Formula & Space group & Method & vl [km/s] \\
\hline
monoclinic Cs2Sr3TePtO9 & C2/m & ML-r²SCAN & 4.2 \\
tetragonal intermetallic Zr4TaRu5 & P4/mmm & ML-r²SCAN & 5.5 \\
rhombohedral SnBi2Se (tin bismuth selenide) & R-3m & ML-r2SCAN+rVV10 & 3.1 \\
orthorhombic PuTl16Os7Br16Cl32 & P21212 & ML-r2SCAN+rVV10 & 2.3 \\
cubic AuAs2 (gold arsenide) & Pa-3 & ML-r²SCAN & 4.0 \\
tetragonal intermetallic CaAgMg2Au4 & P4/mmm & ML-r²SCAN & 3.2 \\
hexagonal HfSe (hafnium selenide) & P-6m2 & ML-r²SCAN & 4.7 \\
hexagonal Sc2SiB & P63/mmc & ML-r²SCAN & 7.9 \\
orthorhombic YCoO3 (yttrium cobalt oxide) & Pnma & ML-r2SCAN+U & 7.6 \\
MoPt5Si & P4/mmm & ML-r²SCAN & 4.6 \\
tetragonal BaLa2Sc2O7 (barium lanthanum scandium oxide) & P42/mnm & ML-r2SCAN+rVV10 & 6.4 \\
Ca2RhC2 & C2/c & ML-r²SCAN & 5.5 \\
rhombohedral K2O (potassium oxide) & R-3m & ML-r2SCAN+rVV10 & 4.2 \\
cubic intermetallic LaYMgGa & F-43m & ML-r²SCAN & 4.3 \\
rhombohedral intermetallic Ti4AgPd2Au & R-3m & ML-r²SCAN & 4.7 \\
tetragonal Sr8Rh3TaC16 (strontium rhodium tantalum carbide) & I-4 & ML-r²SCAN & 5.1 \\
triclinic Ba3Ni6V2S8(AsS4)4 & P1 & ML-r2SCAN+U & 4.1 \\
monoclinic La6Si2MnCu3 & C2/m & ML-r²SCAN & 3.6 \\
orthorhombic intermetallic Sc2AgPdGa4 & Amm2 & ML-r²SCAN & 5.1 \\
tetragonal TiB (titanium boride) & I41/amd & ML-r²SCAN & 10.0 \\
triclinic Cs4GeO4 & P-1 & ML-r²SCAN & 2.9 \\
monoclinic intermetallic La2YScBi4 & P2/m & ML-r2SCAN+rVV10 & 3.6 \\
trigonal BaCaMg2Si2 (barium calcium magnesium silicide) & P-3m1 & ML-r²SCAN & 5.4 \\
TiCrZn6 & P4/mmm & ML-r²SCAN & 5.0 \\